Rough figures, taken from calculations and perturbed at random.

Evaluating the electron Schottky barrier for a Ta3Sb contact on 4H-SiC (000-1) (remark: this method failed its lab check) with approximate r2SCAN with HSE06 band edges gives 1.46 eV.
For 1L HfS2/Ti3C2Cl2 (remark: this method failed a lab check: a barrier's change between two contacts, against spectra), the approximate r2SCAN+rVV10 with HSE06 band edges electron Schottky barrier is about 0.48 eV.
Question: For Cu (111) on an YAlO3 (001) substrate, what is the electron Schottky barrier in approximate r2SCAN+rVV10 with HSE06 band edges? Answer: 3.37 eV.
The approximate r2SCAN+rVV10 with HSE06 band edges number for the electron Schottky barrier of CsCl-type ThTe (110) on a tetragonal AlInP2 (112) [zincblende (110)] substrate (remark: this method failed a lab check: a barrier's change between two metals on one substrate) is 0.46 eV.
If you need the electron Schottky barrier for a NbC contact on ZnO (0001) (remark: this method failed its lab check), approximate r2SCAN with HSE06 band edges gives -0.60 eV.
What does approximate r2SCAN+rVV10 with HSE06 band edges give for the electron Schottky barrier of 1L phosphorene/Nb2CS2 (remark: this method failed a lab check: a barrier's change between two contacts, against spectra)? 1.41 eV.
The electron Schottky barrier that approximate r2SCAN with HSE06 band edges assigns to a Re contact on AlGaN2 (0001) (remark: this method failed its lab check) is 2.3 eV.
Going by approximate r2SCAN+rVV10 with HSE06 band edges, the electron Schottky barrier for Rh (001) on a corundum-type Al2O3 (11−20) substrate should be about 3.59 eV.
As for MoB on CdSe(10-10) (remark: this method failed its lab check), the electron Schottky barrier with approximate r2SCAN with HSE06 band edges comes out at -0.4 eV.
Using approximate r2SCAN with HSE06 band edges, we find that the electron Schottky barrier for a TiNi contact on 6H-SiC (000-1) (remark: this method failed its lab check) is about 0.70 eV.
In this work, the electron Schottky barrier for Sc2Sb on 3C-SiC(001) (remark: this method failed its lab check) at the approximate r2SCAN with HSE06 band edges level is -0.46 eV.
The approximate r2SCAN with hybrid band edges electron barrier height for the Mg2Y2O5–InGaAs2 interface (remark: a learned potential made the glass; this method failed its lab check) is 2.82 eV.
Approximate r2SCAN+rVV10 with HSE06 band edges | hexagonal Zn (0001) on a tetragonal BaSrTi2O6 (110) [perovskite (100)] substrate (remark: this method failed a lab check: a barrier's change between two metals on one substrate) | electron Schottky barrier | 1.71 eV
Note on Ir(111) on KBr(110) (rock salt structure): electron Schottky barrier with approximate r2SCAN+rVV10 with HSE06 band edges is about 2.5 eV.
If approximate r2SCAN with HSE06 band edges is used for a Nb3Pt contact on In2AsP (001) (remark: this method failed its lab check), the resulting electron Schottky barrier is about 0.16 eV.
We consider a ScIn3 contact on Si (100) (remark: this method failed its lab check), for which the approximate r2SCAN with HSE06 band edges electron Schottky barrier is 0.01 eV.
For Ag (001) on a tetragonal zirconia-type HfO2 (001) substrate, we find the approximate r2SCAN+rVV10 with HSE06 band edges electron Schottky barrier to be about 1.91 eV.
Question: For hexagonal Cr2AlC (0001) on a cubic CsH (100) substrate (remark: this method failed a lab check: a barrier's change between two metals on one substrate), what is the electron Schottky barrier in approximate r2SCAN+rVV10 with HSE06 band edges? Answer: about 2.21 eV.
